* orthorhombic Y5ScZn6 (Cmmm): ML-r2SCAN interband ε_2 at 2 eV 17.5
* triclinic Sr5(PS4)4 (P-1): ML-r2SCAN+U and HSE06 refractive index 2.11
* orthorhombic Ba4Pd3Sb (Pmm2): ML-r2SCAN stiffness coefficient c66 14.6 GPa
* tetragonal ScNbZn6 (P4/mmm): ML-r2SCAN color coordinate L* 73.4
* orthorhombic Ba5Sn2P6 (Pbam): ML-r2SCAN+rVV10 volume 30.4 Å³/atom
* hexagonal YPd3Zn2 (P63/mmc): ML-r2SCAN reflectance at 633 nm 61.0 %
* CrRhO3 (R-3): ML-r2SCAN max. phonon frequency 681 1/cm
* PdCr5S8 (F-43m): ML-r2SCAN interband ε_2 at 1.25 eV 6.4
* Cr3C(010) on an AgSbF6(100) substrate: ML-r2SCAN+rVV10 shortest interatomic distance across the interface 1.96 Å
* HoCoO3 (Pnma): ML-r2SCAN+U hole effective mass along c 8.8 m₀
* monoclinic C6H8Be2F6N4 (C2/c): ML-r2SCAN+rVV10 largest frequency gap in the phonon band structure 1469 1/cm
* YSnAu (C2/m): ML-r2SCAN total DOS at the Fermi energy calculated with SOC 0.323 per eV per atom